Machine-learning estimates, not calculations

| compound | functional | remark | work of separation [J m⁻²] |
|---|---|---|---|
| ScAl3(111) (Pm-3m) on DyCl3(021) (Cmcm) | ML-predicted r²SCAN+rVV10 | this method failed a lab check: work of separation | 0.58 |